# Learned estimates of DFT results for real and hypothetical materials

ML-hybrid DFT (HSE06) run on triclinic RbHf3Cr8O24 (P1, No. 1) finished: formation energy = -2.3 eV atom⁻¹
ML-HSEsol run on monoclinic Cd2HgTe3 (Cc, No. 9) finished: formation energy = -0.4 eV atom⁻¹
ML-DFT (r2SCAN) run on monoclinic RbSmP4O12 (C2/c, No. 15) finished: formation energy = -2.7 eV atom⁻¹
ML-r²SCAN+rVV10 run on rhombohedral Ba2Mg2Al15 (R-3m, No. 166) finished: formation energy = -0.1 eV atom⁻¹
ML-DFT (r2SCAN) run on monoclinic Y6InS5 (C2/m, No. 12) finished: formation energy = -2.0 eV atom⁻¹
ML-DFT (r2SCAN) run on CaSc2Si6O16 (P1) finished: formation energy = -3.2 eV atom⁻¹
ML-DFT (r2SCAN) run on orthorhombic Cu3CsS4 (Pmn2_1, No. 31) finished: formation energy = -0.4 eV atom⁻¹
ML-r²SCAN+rVV10 run on K3Na4NdTl2Br12 (P-1) finished: formation energy = -1.7 eV atom⁻¹
ML-r²SCAN+U run on orthorhombic SrV4SiO8 (Imm2, No. 44) finished: formation energy = -2.7 eV atom⁻¹
ML-DFT (r2SCAN) run on orthorhombic Pb2Ni3InSe7 (Pmmm, No. 47) finished: formation energy = -0.4 eV atom⁻¹
ML-r²SCAN+U+rVV10 run on MnSnI4 (C2/m) finished: formation energy = -0.7 eV atom⁻¹
ML-DFT (r2SCAN) run on Cs5Fe9CuAs10 (P-1) finished: formation energy = -0.4 eV atom⁻¹